According to ML-r2SCAN+rVV10, a (100)-oriented surface of Mg3CdO4 (magnesium cadmium oxide) (Pmn2_1) has a valence band maximum below the vacuum level of 5.76 eV.

At the ML-r2SCAN+U level, a (01-12)-oriented surface of VMnF6 (vanadium manganese fluoride) (R-3) shows a valence band maximum below the vacuum level of 7.10 eV.

According to ML-r2SCAN, a (10-10)-oriented surface of hafnium(IV) nitride (P6_3/m) has a valence band maximum below the vacuum level of 4.90 eV.

According to ML-r2SCAN+rVV10, a (001)-oriented surface of SiPS (P2_1/c) has a valence band maximum below the vacuum level of 6.08 eV.